{"formula": "a-ZrO2 with a ZnTi overlayer", "xc": "ML-r2SCAN", "remark": "a learned potential made the glass", "work of adhesion W_ad for rigid separation [J/m2]": 3.06}
{"formula": "Cr5Te4", "sg": "C2/m", "case": "(100) slab", "xc": "ML-r2SCAN", "E_surf [J/m2]": 0.30}